Machine-learning estimates, not calculations

* cubic BAs in F-43m, defect pair of a Ga-on-B substitution and a Fe-on-B substitution (Ga_B–Fe_B): surrogate HSE06 hybrid DFT association energy ((Fe_B–Ga_B)[-] formed from Fe_B[-] + Ga_B[0], isolated defects minus complex) 0 eV
* sapphire (Al2O3), defect pair of a Nb-on-Al substitution and a C-on-O substitution (Nb_Al–C_O): ML-HSE06 hybrid DFT (remark: shallow levels aren't counted) trap depth Ec − Et (6+/5+) 7.31 eV